YZn$_2$ (space group No. 74) was studied in ML-r2SCAN (remark: without LO-TO splitting), where its highest optical phonon frequency at Γ equals 201 cm-1.